Machine-learning estimates, not calculations

Within surrogate r²SCAN+rVV10, tetragonal SrNb4O6(001) deposited on trigonal MgBe2N2(10-11) (remark: this method failed a lab check: work of separation) is found to have a work of separation of 1.14 J/m².